# A fitted model's guesses for possibly hypothetical materials (not simulated directly)

We ran ML-HSE06 on a learned potential's paths on interstitial Ga diffusion in LiGaSi5As6 (P31m, trigonal) (ion charge: 1, path: the easiest) and found that its migration energy barrier is 0.60 eV.

We ran ML-HSE06+SOC on the interface of In0.1875Ga0.8125As0.3125Sb0.6875 with AlxGa1−xSb (x = 0.6875) on GaSb(110) (remark: this method failed a lab check) and found that its barrier height for holes going from In0.1875Ga0.8125As0.3125Sb0.6875 to Al0.6875Ga0.3125Sb is 0.17 eV.

When Y2In4Cu2Ag5Pt3 (P-62m) is calculated with ML-r²SCAN, the ħω_p is 4.57 eV.

We ran ML-r²SCAN on Sr2AlPt3Ge4 (P-4m2) and found that its incompressibility is 104 GPa.